Estimated by a model fitted to DFT

estimated r2SCAN+rVV10 predicts that a P6<sub>3</sub>/mmc Ti(10-11)/Pbcn W<sub>2</sub>C(101) junction has a work of separation per unit area of 5.62 J/m^2. estimated r2SCAN+rVV10 gives a P6<sub>3</sub>/mmc NbSe<sub>2</sub>(0001)/P4/nmm BiOI(001) junction (remark: this method failed a lab check: work of separation) a work of separation per unit area of 0.24 J/m^2. estimated r2SCAN+rVV10 predicts that an I4/mmm MoSi<sub>2</sub>(101)/R-3m SrUO<sub>4</sub>(01-12) junction (remark: this method failed a lab check: work of separation) has a work of separation per unit area of 1.7 J/m^2. estimated r2SCAN+rVV10 predicts that a P4/mmm MnPt(101)/P6<sub>3</sub>/mmc Mg(0001) junction has a work of separation per unit area of 2.54 J/m^2.